Estimated by a model fitted to DFT

rhombohedral LaAlO3 (R-3c), Sn on La's site next to Zn on Al's site; estimated HSE06; binding energy for E_F pinned at the valence band's top 0.19 eV
GeO2, W in interstitial configuration in the +1 charge state, rutile; estimated r2SCAN; migration barrier 1.65 eV